Estimates, from a fitted model

# ML-estimated highest phonon frequency [wavenumbers]; ML-estimated bulk modulus [GPa]
Rb₂Si₂O₃: 1000 33.7
KHoSe₂: 190 40.4
TaBiSiO₆: 1100 102
Sr1.96Ba0.04Cr0.97Te0.89O6 (space group C2/m): 790 153
Cs₃Mo₂SeCl₁₀: 400 13.3
KFePO₄F: 1200 59
Cs₃VSe₄: 370 15.3
Pb0.996S0.2928Se0.6832I0.028 (space group Fm-3m): 66 51
Nd₂AlC₀.₂₆₄B₀.₁₇₆N₀.₄₄: 630 74
HgEr₂S₄: 340 75
Li3DyP6O16: 1200 53
NaSb(AsSe₃)₂: 280 22.8
HfPF: 450 129
SeF₄: 760 10.8
InRhZn₉O₁₂: 630 154
RbKPdCu2: 240 22.5
K2Sr3InO8: 700 66
RbAgN₂: 1500 22.3
Gd₀.₇Yb₀.₃CoO₃: 680 187
RbZnAsO4: 900 37.3
PbFeO₃: 590 133
Ba₀.₀₃Ca₀.₉₇GeN₂: 810 125
VBiTe₄: 230 33.3
HfH7BN4F5 (space group Pnma): 3300 25.0